monoclinic H2O10Se2TbYb (P2) / ML-DFT-r2SCAN / hole mass: 14.1 m_e
Rb4GePbBr8Cl4 (I4/mmm) / ML-r2SCAN+rVV10 / hole mass: 1.38 m_e
triclinic GeP2RbZn (P-1) / ML-r2SCAN+rVV10 / hole mass: 0.92 m_e
orthorhombic O7Si2Sm2 (Pnma) / ML-DFT-r2SCAN / hole mass: 3.7 m_e
monoclinic Cu2Pb6S8Sr (Cm) / ML-DFT-r2SCAN / hole mass: 0.75 m_e
triclinic GeMn2O4 (P1) / ML-r2SCAN+U / hole mass: 6.9 m_e
Cs9Mg2Al3H22 (Pnnm) / ML-DFT-r2SCAN / hole mass: 2.91 m_e
triclinic MnC12N4H8S2Cl2 (P-1) / ML-r2SCAN+rVV10 / hole mass: 11.0 m_e